Output of a DFT surrogate for real and hypothetical materials (not calculations).

Within ML-r²SCAN, a neutral scandium monovacancy in ordered ScGe0.5Si1.5 (Pmmn) is found to have a change of the net moment by a vacancy of 0.003 μB.
Within ML-r²SCAN, a neutral In vacancy in Ti4Ru4In3Te (P-43m) is found to have a change of the net moment by a vacancy of 0.000 μB.
Within ML-r²SCAN, a neutral magnesium monovacancy in Mg3Al2 (Pmc21) is found to have a change of the net moment by a vacancy of 0.002 μB.
A neutral bismuth monovacancy in Al31Ge16BiS16 (P2) was studied in ML-r²SCAN, where its change of the net moment by a vacancy equals 0.564 μB.
Within ML-r2SCAN+rVV10, a neutral tellurium monovacancy in Na4V2Te5 (P-1) is found to have a change of the net moment by a vacancy of 1.797 μB.
Within ML-r²SCAN, a neutral strontium monovacancy in Sr2ScPt7Ge3 (I-4m2) is found to have a change of the net moment by a vacancy of 0.001 μB.
A neutral platinum monovacancy in PtPd2Se3 (P-3m1) was studied in ML-r2SCAN+rVV10, where its change of the net moment by a vacancy equals 0.002 μB.
Within ML-r2SCAN+rVV10, a neutral selenium monovacancy in Ba3Si4Te3Se10 (I-42d) is found to have a change of the net moment by a vacancy of -0.003 μB.
A neutral lanthanum monovacancy in La2IrSi3 (Fddd) was studied in ML-r2SCAN+rVV10, where its change of the net moment by a vacancy equals 0.002 μB.
A neutral oxygen monovacancy in Li3BiO3 (P-1) was studied in ML-HSE06, where its change of the net moment by a vacancy equals 0.000 μB.
Within ML-r²SCAN, a neutral Se vacancy in AgZn2LuSe4 (I-42m) is found to have a change of the net moment by a vacancy of 0.001 μB.
Within ML-r²SCAN, a neutral scandium monovacancy in Sc3AgAl2 (R3m) is found to have a change of the net moment by a vacancy of 0.004 μB.